compound; symmetry; system; method; remark; result
interface of AlN with In0.1875Al0.8125N grown on Al0.375Ga0.625N(0001); -; -; ML-HSE06 + SOC; this method failed a lab check; valence band offset (AlN relative to In0.1875Al0.8125N) -0.3 eV
triclinic HfTi3Ta; P-1, No. 2; single Ti ↔ Ta site swap, charge: 0; ML-r2SCAN; -; swap energy ΔE_swap for two nearby atoms -0.1 eV
rhombohedral CoGaGe(10-17) surface; R-3m, No. 166; -; ML-r2SCAN; -; E_surf 1.1 J m-2
La4Ni3C5; C2/m; -; ML-r2SCAN; -; ωp 2.1 eV
Rb3KAu2Bi2; Pm; (11-1) surface; ML-r²SCAN+rVV10; -; valence band maximum below the vacuum level 2.5 eV
CaCdZn2O4; I-42m; -; ML-HSE06; -; enthalpy of formation -1.7 eV per atom
TiTe3Au6I18Cl4; P4/nmm; -; ML-HSE06; -; ion-clamped dielectric constant 6.7
Ta3N5(011) (pseudobrookite structure)–Pd(111) interface; -; -; ML-r²SCAN+rVV10 with HSE06 band edges; -; ΦBn 0.5 eV
monoclinic C32H24N2O8Ni2; C2/m, No. 12; -; ML-r²SCAN+rVV10; -; predicted VBM–CBM gap 1.7 eV
amorphous B0.6Ge0.4N1.13 on 3C-SiC; -; -; ML-r²SCAN with hybrid band edges; "a learned potential made the glass; this method failed a lab check"; conduction band offset (B0.6Ge0.4N1.13 relative to 3C-SiC) 2.1 eV
tetragonal ThSiO4(001) surface; I41/a, No. 88; -; ML-r2SCAN; -; valence band maximum below the vacuum level 7.0 eV
orthorhombic ScMnSb; Pnma, No. 62; -; ML-r2SCAN; -; bulk modulus 74 GPa
HfAl3/CdZnTe2(110) Schottky junction; -; -; ML-r2SCAN; -; energy per unit interface area 1.0 J m-2
β-Sc0.5Ga1.5O3/β-In0.25Ga1.75O3 on β-Al0.5Ga1.5O3(001); -; -; an ML model of a dielectric-dependent hybrid + SOC; this method failed a lab check; conduction band offset (β-In0.25Ga1.75O3 relative to β-Sc0.5Ga1.5O3) -0.7 eV
orthorhombic BaCa2Zn2; Cmmm, No. 65; -; ML-r2SCAN; -; ωp 3.6 eV
trigonal SrFe4AgPd2; P321, No. 150; -; ML-r2SCAN; -; enthalpy of formation 0.0 eV per atom
cubic MgS(100) surface; F-43m, No. 216; -; ML-r2SCAN; -; valence band maximum below the vacuum level 6.1 eV
trigonal RbCaYBr6; P-31c, No. 163; -; ML-HSE06; -; predicted VBM–CBM gap 5.8 eV
rhombohedral KRbYHoO4; R-3m, No. 166; for T = 300 K; ML-r2SCAN; -; isotopically pure lattice thermal conductivity 7 W/mK
NiBa3O3; P321; -; ML-r2SCAN; -; enthalpy of formation -2.1 eV per atom
non-crystalline Ti0.83Bi0.11Co0.06; -; -; ML-r2SCAN; "a learned potential made the glass; the modulus is about 15% above a fully relaxed glass's"; E 85 GPa
a-AlGaO3 in contact with GaAs; -; -; ML-r²SCAN with hybrid band edges; "a learned potential made the glass; this method failed a lab check"; conduction band offset (AlGaO3 relative to GaAs) 0.8 eV
HfRh/diamond(110) Schottky junction; -; -; ML-r²SCAN with HSE06 band edges; this method failed a lab check; ΦBn 4.4 eV
Pm-3m TlBr(110) on P63mc AlN(11-20); -; -; ML-r²SCAN+rVV10; this method failed a lab check; work of interfacial separation 0.7 J m-2